Wherever a method is named below, the value is a machine-learned estimate of what it would give, not a calculation or measurement. Some random noise has been added.

In the case of the Os(0001)/tetragonal zirconia-type ZrO₂(101) interface with 1.1e15 atoms/cm² of Si (remark: this method failed a lab check: a work of adhesion's change between two substrates), the relaxed separation energy per unit area from surrogate r²SCAN+rVV10 is 1.86 J m-2.
In surrogate r2SCAN, the film-substrate work of separation (including relaxation, with the impurity remaining on the surface where it is more stable) associated with the Ni(001)/baddeleyite-type HfO₂(001) junction incorporating 11.4 O atoms per square nanometre (remark: not checked against measurements) is about 0.22 J m-2.
For interstitial W in the interfacial region of YGa₂/Si(001) (remark: an idealized interface), surrogate r2SCAN gives the segregation energy (energy change on moving the dopant from inside the semiconductor to its most stable interface site) as -2.3 eV.
Applied to the titanium-molybdenum pair (Ti_i–Mo_i) in diamond-cubic Ge (Fd-3m, #227), surrogate HSE06 gives the binding energy (positive if they attract) (between neutral defects) as about 1.7 eV.
Surrogate r²SCAN+rVV10 | a film of CuZn(110) on La₂O₃(0001) with O at an areal density of 5.3 nm^-2 at the interface (remark: this method failed a lab check: a work of adhesion's change between two substrates) | relaxed work of adhesion | 1.32 J m-2
Next is the complex formed by Sr at a substitutional site and Be at a substitutional site (SrSi–BeSi) in Si-I, where surrogate HSE06 puts the E_bind (neutral defects, positive means attraction) at about 2.2 eV.
